Estimates for ideal, clean interfaces

Formula & Method & Remark & Work of separation [J/m²] \\
\hline
Fe3Si(110)/K2SiF6(111) junction & ML-estimated r2SCAN+rVV10 & this method failed a lab check: work of separation & 0.18 \\
RbErS2(10-14)/GaAs(110) junction & ML-estimated r2SCAN+rVV10 & - & 0.52 \\
SrMg(111)/Ba3V2O8(0001) junction & ML-estimated r2SCAN+rVV10 & this method failed a lab check: work of separation & 1.27 \\
Ti3O(0001)/α-W(110) junction & ML-estimated r2SCAN+rVV10 & - & 5.94 \\
Ta3B2(111)/Au(110) junction & ML-estimated r2SCAN+rVV10 & - & 3.69 \\
MoB2(01-12)/Ag3Sn(001) junction & ML-estimated r2SCAN+rVV10 & - & 2.33 \\
Os(10-11)/Zr5Ge3(10-10) junction & ML-estimated r2SCAN+rVV10 & - & 5.11 \\
Pm-3m LaCd(100) on P-3m1 Sc2C(01-11) & ML-estimated r2SCAN+rVV10 & - & 1.57 \\
Pnma GeSe(100) on I41/a SrZnF4(112) & ML-estimated r2SCAN+rVV10 & - & 0.32 \\
Pm-3n V3Sb(100) on Immm Nb3B4(001) & ML-estimated r2SCAN+rVV10 & - & 4.33 \\
Pt(001) on NbO(110) (niobium monoxide structure) & ML-estimated r2SCAN+rVV10 & this method has passed no lab check, and failed one on pairs that react & 3.91 \\
Ti(0001)/brookite-type TiO2(110) interface & ML-estimated r2SCAN+rVV10 & this method failed a lab check: a work of adhesion's change between two substrates & 3.64 \\
CoAl(110)/HfSiO4(101) interface & ML-estimated r2SCAN+rVV10 & this method failed a lab check: a work of adhesion's change between two substrates & 1.28 \\
Co2B(110)/AgYTe2(001) junction & ML-estimated r2SCAN+rVV10 & this method failed a lab check: work of separation & 2.05 \\
LaCuOS(102)/tetragonal BaTiO3(100) junction & ML-estimated r2SCAN+rVV10 & - & 1.58 \\
P63/mmc Ti2InN(10-10) on I4/mcm V5Si3(100) & ML-estimated r2SCAN+rVV10 & - & 2.64 \\